Machine-learning estimates, not calculations

{"formula": "Mg₂Si(111) on a Na₂O(110) substrate", "xc": "estimated r2SCAN+rVV10", "work of separation [J/m²]": 1.43}
{"formula": "ZrSiS(001) on a hexagonal BN(0001) substrate", "xc": "estimated r2SCAN+rVV10", "remark": "this method failed a lab check: work of separation", "work of separation [J/m²]": 0.35}
{"formula": "NbIr₃(111) on a NaCl(100) substrate", "xc": "estimated r2SCAN+rVV10", "remark": "this method failed a lab check: work of separation", "work of separation [J/m²]": 0.47}
{"formula": "ZnSnAs₂(100) on a NaInSe₂(101̄4) substrate", "xc": "estimated r2SCAN+rVV10", "work of separation [J/m²]": 0.65}
{"formula": "Pm-3m ThTe(110) on P4/nmm CuMnAs(001)", "xc": "estimated r2SCAN+rVV10", "work of separation [J/m²]": 2.31}
{"formula": "Si₂CN₄(100) on a Bi₁₂SiO₂₀(100) substrate", "xc": "estimated r2SCAN+rVV10", "work of separation [J/m²]": 1.37}
{"formula": "BaMg₂As₂(0001) on a hexagonal Si₃N₄(0001) substrate", "xc": "estimated r2SCAN+rVV10", "work of separation [J/m²]": 2.5}
{"formula": "YRh₂(111) on a MgF₂(101) substrate", "xc": "estimated r2SCAN+rVV10", "remark": "this method failed a lab check: work of separation", "work of separation [J/m²]": 1.1}
{"formula": "AuSn(101̄1) on a NiBr₂(0001) substrate", "xc": "estimated r2SCAN+rVV10", "remark": "this method failed a lab check: work of separation", "work of separation [J/m²]": 0.36}
{"formula": "Nb₃Au(111) on a Fe₃Al₂Si₄(010) substrate", "xc": "estimated r2SCAN+rVV10", "work of separation [J/m²]": 4.09}
{"formula": "ZrIr₃(100) on a ZnAl₂Te₄(100) substrate", "xc": "estimated r2SCAN+rVV10", "remark": "this method failed a lab check: work of separation", "work of separation [J/m²]": 2.72}
{"formula": "P-3m1 CaMg2Sb2(10-11) on Pnnm OsSb2(010)", "xc": "estimated r2SCAN+rVV10", "work of separation [J/m²]": 0.6}
{"formula": "BaSiN₂(010) on a MgBe₂N₂(101̄1) substrate", "xc": "estimated r2SCAN+rVV10", "work of separation [J/m²]": 0.26}
{"formula": "FeNi(101) on a TiSi(110) substrate", "xc": "estimated r2SCAN+rVV10", "work of separation [J/m²]": 3.29}
{"formula": "Ni(111) on a ZrIr₃(100) substrate", "xc": "estimated r2SCAN+rVV10", "work of separation [J/m²]": 4.79}
{"formula": "Nb₃Si₂(100) on a Ca₂SiO₄(100) substrate", "xc": "estimated r2SCAN+rVV10", "remark": "this method failed a lab check: work of separation", "work of separation [J/m²]": 1.77}
{"formula": "Fm-3m LaS(100) on F-43m ZnSe(110)", "xc": "estimated r2SCAN+rVV10", "remark": "this method failed a lab check: work of separation", "work of separation [J/m²]": 0.87}
{"formula": "ScRh₃(110) on a CoSn₂(100) substrate", "xc": "estimated r2SCAN+rVV10", "work of separation [J/m²]": 3.3}
{"formula": "B-terminated ZrB₂(0001)/CuAu(101) interface", "xc": "estimated r2SCAN+rVV10", "remark": "this method has passed no lab check, and failed one on pairs that react", "work of separation [J/m²]": 3.39}
{"formula": "Cu₂ZnSiS₄(110) on a KCl(100) substrate", "xc": "estimated r2SCAN+rVV10", "work of separation [J/m²]": 0.25}
{"formula": "LiI(110) on a tetragonal GeO₂(110) substrate", "xc": "estimated r2SCAN+rVV10", "work of separation [J/m²]": 0.92}
{"formula": "NdOCl(001) on a CeO₂(111) substrate", "xc": "estimated r2SCAN+rVV10", "work of separation [J/m²]": 0.41}
{"formula": "YSi(111)/Na(110) interface", "xc": "estimated r2SCAN+rVV10", "remark": "this method has passed no lab check, and failed one on pairs that react", "work of separation [J/m²]": 0.83}
{"formula": "CoSi₂(111) on a SrTiN₂(001) substrate", "xc": "estimated r2SCAN+rVV10", "remark": "this method failed a lab check: work of separation", "work of separation [J/m²]": 1.02}
{"formula": "Nb₃B₄(001) on a Mo₂N(001) substrate", "xc": "estimated r2SCAN+rVV10", "work of separation [J/m²]": 3.91}
{"formula": "BaF₂(110)/Al(111) interface", "xc": "estimated r2SCAN+rVV10", "remark": "this method failed a lab check: a work of adhesion's change between two substrates", "work of separation [J/m²]": 0.44}
{"formula": "Ta-terminated Ta₂N(101̄1)/Ce(001) interface", "xc": "estimated r2SCAN+rVV10", "remark": "this method has passed no lab check, and failed one on pairs that react", "work of separation [J/m²]": 3.77}
{"formula": "Ru(0001) on a NiMnSb(111) substrate", "xc": "estimated r2SCAN+rVV10", "work of separation [J/m²]": 4.05}
{"formula": "Sr₃SnO(100) on a PrMg₂(110) substrate", "xc": "estimated r2SCAN+rVV10", "work of separation [J/m²]": 1.43}
{"formula": "TaO₂(100) on an InBi(001) substrate", "xc": "estimated r2SCAN+rVV10", "work of separation [J/m²]": 0.68}
{"formula": "Ag₂BaGeS₄(001) on an Ag₂BaSnS₄(001) substrate", "xc": "estimated r2SCAN+rVV10", "work of separation [J/m²]": 0.61}
{"formula": "Cr(110) on Sb2O3(100) (valentinite structure)", "xc": "estimated r2SCAN+rVV10", "remark": "this method failed a lab check: a work of adhesion's change between two substrates", "work of separation [J/m²]": 0.88}